Q: What does ML-r²SCAN give for K2MgHg3Te5 [Pnnm]?
A: The formation energy per atom is -0.7 eV per atom.